Surrogate-model predictions

Calculations on a CoAl(110)/Ti$_{3}$AlN(110) junction with surrogate r²SCAN+rVV10 yield a work of separation per unit area of 4.32 J m-2. Calculations on a Ta(100)/SnS(100) junction with surrogate r²SCAN+rVV10 (remark: this method failed a lab check: work of separation) yield a work of separation per unit area of 2.88 J m-2.